Crystal  Space group  Functional  Ionisation energy [eV]
GdAgCl4 (111) surface  P4/nbm  ML-r2SCAN+rVV10  7.05
LiBaSb (10-10) surface  P6_3/mmc  ML-r²SCAN  3.26